Estimated by a model fitted to DFT

When Zr at a site normally held by Hf with substitutional Fe on the Hf site as its nearest neighbour in monoclinic HfO2 (P21/c) is calculated with ML-estimated HSE06 (remark: shallow levels aren't counted), the energy of the 0/-1 transition above the valence band top is 1.14 eV.
We ran ML-HSE06 on Na on Ga's site next to a vacancy of O in β-Ga2O3 (remark: shallow levels aren't counted) and found that its transition level above valence band (0/-2) is 3.62 eV.
When Be on B's site next to interstitial vanadium (V, which isn't a vacancy) in BN (F-43m) is calculated with surrogate HSE06 (remark: shallow levels aren't counted), the (+1/0) donor level above the valence band is 3.82 eV.
We ran ML-predicted HSE06 on a nearest-neighbor pair of an extra, interstitial Co atom and substitutional Al on the Ge sublattice in alpha-quartz GeO2 (remark: shallow levels aren't counted) and found that its position of the +1/0 level above the VBM is 3.25 eV.
When a complex of one Li atom in place of a host Al atom and As at a site normally held by N at nearest-neighbour separation in wurtzite AlN is calculated with ML-estimated HSE06 (remark: shallow levels aren't counted), the 0/-1 level, VBM-referenced is 2.23 eV.